# Learned estimates of DFT results for possibly hypothetical materials (not first-principles results)

ML-RPBE gives a (110) slab of tetragonal Ir<sub>3</sub>O<sub>7</sub> [P4<sub>2</sub>/mnm] a hydrogen adsorption energy calculated with the RPBE functional of -1.37 eV. ML-r2SCAN+rVV10 predicts that monoclinic CdLi<sub>2</sub>SiTe<sub>3</sub>S [Cm] has a lattice contribution to the thermal conductivity at 300 K (directional average, single isotope per element, r2SCAN + BTE) of 2.92 W/m·K. ML-r2SCAN+rVV10 gives a-(Ti<sub>0.55</sub>Ge<sub>0.34</sub>Si<sub>0.11</sub>)O<sub>2</sub> (remark: a learned potential made the glass) a dens. of 3.67 g/cm^3. an ML model of a dielectric-dependent hybrid with spin–orbit coupling gives a β-(Al<sub>0.375</sub>Ga<sub>0.625</sub>)<sub>2</sub>O<sub>3</sub>/β-(Al<sub>0.75</sub>Ga<sub>0.25</sub>)<sub>2</sub>O<sub>3</sub> heterostructure on a (−201) β-Al<sub>0.25</sub>In<sub>0.25</sub>Ga<sub>1.5</sub>O<sub>3</sub> substrate (remark: this method failed a lab check) a conduction-band offset (second layer minus the first layer) of 0.61 eV. ML-r2SCAN+rVV10 predicts that amorphous aluminum zinc oxide (Al<sub>0.65</sub>Zn<sub>0.35</sub>O<sub>1.325</sub>) (remark: a learned potential made the glass) has a dens. of 3.81 g/cm^3. ML-HSE06 with spin–orbit coupling gives an InGaSb (6.25% In)/In<sub>0.0625</sub>Ga<sub>0.9375</sub>As<sub>0.3125</sub>Sb<sub>0.6875</sub> heterostructure on a (001) In<sub>0.125</sub>Al<sub>0.875</sub>Sb substrate (remark: this method failed a lab check) a valence-band offset (first layer minus the second layer) of 0.01 eV. ML-HSE06 with spin–orbit coupling predicts that In0.1875Al0.5625Ga0.25As/In0.125Ga0.875As0.75Sb0.25 on InP(001) (remark: this method failed a lab check) has a conduction-band offset (second layer minus the first layer) of -0.45 eV. ML-r2SCAN meta-GGA gives a (001) slab of orthorhombic ZrB<sub>2</sub>N [Pbam] a surface energy γ of 1.91 J/m2.